Crystal  Space group  Functional  Daylight transmission at 10 nm thickness [%]
tetragonal K$_{2}$SiBi$_{5}$  I4mm  ML-r2SCAN+rVV10  26.8
rhombohedral LaTi$_{4}$Te$_{8}$  R-3m  ML-r2SCAN+rVV10  49.3